Estimates, from a fitted model

Columns: ML-estimated Debye temperature [kelvin]; ML-estimated Hill shear modulus [gigapascals]; ML-estimated bulk modulus K [gigapascals]
Lu0.2Tm0.8MnAl | 310 51 79
PrPt2C2 | 280 57 170
CuZn2GaTe4 | 230 24.6 49
TlBi5S8 | 190 20.3 40
OsAg (No. 221) | 290 84 210
TaNb2Pd | 270 67 210
NdSbAg (Pnma) | 230 35.4 67
Li0.8Ag0.2AlSe2 (Pna21) | 260 18.5 41
Lu0.2Y0.8 | 210 25.2 42
PrSn6W6 | 320 84 140
Ti0.2Sr0.8Pd3As | 230 38.6 110
GdNi9Si4 | 400 75 180
CaTb2Ni2O6 | 410 75 140
ScPNi3 | 400 74 170
BaNi2Bi2 | 160 19.1 52
TbGePt3 | 240 60 160
CsGaPO4F | 340 29.9 48
ScCoO5 | 400 30.1 57
Ta1.01Mn1.99 | 370 112 190
MoFeP2 | 570 130 190
Ta2V3.73Ge0.27 | 340 67 200
PtBiS | 200 31.8 100
ScF2.99Cl0.01 | 470 42.0 62
Na0.564Ag0.036CoO2 | 390 38.1 100